Estimated by a model fitted to DFT

Calculations on diffusion of the Sr_Cu-v_Cu complex in Cu (No. 225) (fcc) with estimated r²SCAN yield a migration barrier of 1.28 eV.
Calculations on I replacing O complexed with Mg replacing Sc in cubic Sc₂O₃ with ML-predicted HSE06 (remark: shallow levels aren't counted) yield a transition level above valence band (0/-2) of 5.36 eV.
Calculations on Ba replacing Al complexed with Na replacing La in rhombohedral perovskite AlLaO₃ with ML-estimated HSE06 yield a binding energy (positive if they attract) (between neutral defects) of 2.26 eV.
Calculations on Fe on Zr's site next to a vacancy of Zr in monoclinic ZrO2 (P21/c) with estimated HSE06 (remark: shallow levels aren't counted) yield a transition level above valence band (-1/-2) of 2.09 eV.
With ML-predicted HSE06, we obtain for Cl replacing O complexed with Sc replacing Si in zircon (ZrSiO₄) a binding energy (positive if they attract) (between neutral defects) of 6.06 eV.
With estimated HSE06, we obtain for C replacing F complexed with Mo replacing Ca in alpha-CaF₂ a binding energy (positive if they attract) (C_F(-1) + Mo_Ca(0) → C_F–Mo_Ca(-1)) of 2.97 eV.
With ML-estimated HSE06, we obtain for a Pd-vacancy complex in c-Si (remark: shallow levels aren't counted) a transition level above valence band (-1/-2) of 0.82 eV.
With ML-predicted HSE06, we obtain for Ga replacing Mg complexed with the Cu interstitial in MgO (No. 225) a binding energy (positive if they attract) (Ga_Mg(-1) + Cu_i(-1) → Ga_Mg–Cu_i(-2)) of 0.48 eV.